Surrogate-model predictions (not first-principles results).

ML-HSE06+SOC run on Al0.5625Ga0.4375As0.6875P0.3125/Al0.9375Ga0.0625As on In0.125Ga0.875As(001) (remark: this method failed a lab check) finished: hole barrier from the first layer into the second layer = 0.2 eV
ML-HSE06+SOC run on AlAs₁₋ₓSbₓ (x = 0.875)/Al₀.₇₅Ga₀.₂₅As₀.₁₈₇₅Sb₀.₈₁₂₅ heterostructure grown on GaSb(001) (remark: this method failed a lab check) finished: hole barrier from the first layer into the second layer = -0.1 eV
ML-HSE06+SOC run on InₓAl₁₋ₓSb (x = 0.375)/In₀.₀₆₂₅Al₀.₉₃₇₅As₀.₈₇₅Sb₀.₁₂₅ heterostructure grown on InP(110) (remark: this method failed a lab check) finished: hole barrier from the first layer into the second layer = 1.0 eV
ML-HSE06+SOC run on GaAs0.25P0.75/AlAs0.75P0.25 on Si(001) (remark: this method failed a lab check) finished: hole barrier from the first layer into the second layer = 0.3 eV
ML-HSE06+SOC run on In0.75Ga0.25P/In0.3125Al0.6875As0.875P0.125 on In0.125Al0.875As(001) (remark: this method failed a lab check) finished: hole barrier from the first layer into the second layer = -0.1 eV
ML-HSE06+SOC run on Hg0.25Zn0.25Mg0.5Se/In0.5625Ga0.4375As on InP(001) (remark: this method failed a lab check) finished: hole barrier from the first layer into the second layer = -1.0 eV
ML-HSE06+SOC run on InₓGa₁₋ₓAs (x = 0.4375)/InₓAl₁₋ₓP (x = 0.625) heterostructure grown on InP(001) (remark: this method failed a lab check) finished: hole barrier from the first layer into the second layer = 0.5 eV
ML-HSE06+SOC run on Hg0.625Zn0.375Te/Zn0.25Cd0.75Te on CdTe(110) (remark: this method failed a lab check) finished: hole barrier from the first layer into the second layer = 0.3 eV
ML-HSE06+SOC run on AlₓGa₁₋ₓAs (x = 0.75)/InₓAl₁₋ₓAs (x = 0.0625) heterostructure grown on GaP(001) (remark: this method failed a lab check) finished: hole barrier from the first layer into the second layer = 0.1 eV
ML-HSE06+SOC run on In₀.₇₅Al₀.₂₅As₀.₃₇₅P₀.₆₂₅/AlP₁₋ₓSbₓ (x = 0.4375) heterostructure grown on GaAs(110) (remark: this method failed a lab check) finished: hole barrier from the first layer into the second layer = -0.2 eV
ML-HSE06+SOC run on GaP₁₋ₓSbₓ (x = 0.5)/AlP heterostructure grown on GaAs₀.₇₅P₀.₂₅(110) (remark: this method failed a lab check) finished: hole barrier from the first layer into the second layer = 1.5 eV
ML-HSE06+SOC run on In₀.₁₂₅Ga₀.₈₇₅As₀.₆₂₅Sb₀.₃₇₅/In₀.₈₇₅Al₀.₁₂₅As₀.₅P₀.₅ heterostructure grown on InP(001) (remark: this method failed a lab check) finished: hole barrier from the first layer into the second layer = 0.6 eV